Surrogate-model predictions

hexagonal Mg (0001) with a NaCl-type TbAs (100) overlayer was studied in ML-predicted r2SCAN+rVV10, where its work of separation equals 1.11 J/m².